Estimates, from a fitted model

ML-estimated band gap [eV]
Co2.94Ge0.06O4 = 1.64
Cs2Ge3Sb2S10 = 2.52
GdS3 = 2.13
Sr0.16SeZn0.84 (F-43m, no. 216) = 2.58
Ca0.85Ba0.15O = 5.94
LiAsZnS4 = 2.60
Ga1.82Cu0.18Se2.8 = 1.91
YbTaSe4 = 0.94
LaMg1.6Zr0.4H7Pd = 1.19
Ho2S5Zr = 1.54
Ga0.12Al0.88Te2Cu = 1.91
Nd2O2.9S0.1 = 4.62
BaLi2GeTe4 = 1.20
Zr2Tl3AgSe12 (P21/c, no. 14) = 1.07
HgCd2Zn0.96Mn0.04Se4 = 1.22
In2Te2O9 = 3.23